Estimated by a model fitted to DFT

Ag(100) grown on YB6(111) was studied in estimated r²SCAN+rVV10, where its work of separation equals 1.48 J/m². Cmcm BaPd(010) on Fm-3m ZrN(100) was studied in estimated r²SCAN+rVV10, where its work of separation equals 0.84 J/m². Within estimated r²SCAN+rVV10, NdZn(100) grown on Nb5B6(010) is found to have a work of separation of 3.61 J/m². Pt2Si(100) grown on HgF2(100) was studied in estimated r²SCAN+rVV10 (remark: this method failed a lab check: work of separation), where its work of separation equals 2.14 J/m². Within estimated r²SCAN+rVV10, P-43n Ag3PO4(110) on Imma Zn2SnO4(010) [spinel (110)] is found to have a work of separation of 1.69 J/m². Within estimated r²SCAN+rVV10, NbGa3(001) grown on PrAlO3(01-12) (remark: this method failed a lab check: work of separation) is found to have a work of separation of 1.44 J/m². cubic TaN(100) grown on BaBr2(100) was studied in estimated r²SCAN+rVV10 (remark: this method failed a lab check: work of separation), where its work of separation equals 0.51 J/m². ScTe(10-10) grown on GaAs(111)B was studied in estimated r²SCAN+rVV10 (remark: this method failed a lab check: work of separation), where its work of separation equals 0.78 J/m².